Surrogate-model predictions

ML-predicted r²SCAN+rVV10 run on MgH₂(100) with a Cu(100) overlayer (remark: this method failed a lab check: work of separation) finished: work of separation = 1.59 J/m²
ML-predicted r²SCAN+rVV10 run on SrHfO₃(010) with a Ba₂ZnO₃(001) overlayer finished: work of separation = 1.81 J/m²
ML-predicted r²SCAN+rVV10 run on Sr₂NBr(10-14) with a MoC(10-10) overlayer (remark: this method failed a lab check: work of separation) finished: work of separation = 1.32 J/m²
ML-predicted r²SCAN+rVV10 run on I4/m Ti5Se4(100) on Pm-3m FeCo(110) finished: work of separation = 2.31 J/m²
ML-predicted r²SCAN+rVV10 run on Ca₂PI(10-14) with a cubic TaN(100) overlayer (remark: this method failed a lab check: work of separation) finished: work of separation = 0.76 J/m²
ML-predicted r²SCAN+rVV10 run on Zr₂InN(0001) with a MgPd(111) overlayer finished: work of separation = 3.54 J/m²
ML-predicted r²SCAN+rVV10 run on AgAlS₂(101) with a ZnIn₂Se₄(100) overlayer finished: work of separation = 0.67 J/m²
ML-predicted r²SCAN+rVV10 run on ZrRu(111) with a HfC(100) overlayer finished: work of separation = 3.2 J/m²
ML-predicted r²SCAN+rVV10 run on Pm-3m SmRh(100) on P42/nmc HfO2(001) (remark: this method failed a lab check: work of separation) finished: work of separation = 2.35 J/m²
ML-predicted r²SCAN+rVV10 run on CaMnO₃(010) with a LaCuO₃(01-12) overlayer (remark: this method failed a lab check: work of separation) finished: work of separation = 3.74 J/m²
ML-predicted r²SCAN+rVV10 run on BaMg₂Sb₂(10-11) with a Re(10-10) overlayer (remark: this method failed a lab check: work of separation) finished: work of separation = 1.7 J/m²
ML-predicted r²SCAN+rVV10 run on Fm-3m Rb2TeCl6(111) on P-6m2 InSe(0001) finished: work of separation = 0.21 J/m²